Surrogate-model predictions for known or invented materials:

## interface between VPt$_2$ and Ge (001)
ML-r²SCAN with HSE06 band edges results
remark: this method failed a lab check
n-type barrier height: 0.66 eV

## interface between Ca$_5$Si$_3$ and GaN (0001)
ML-r²SCAN with HSE06 band edges results
remark: this method failed a lab check
n-type barrier height: 0.67 eV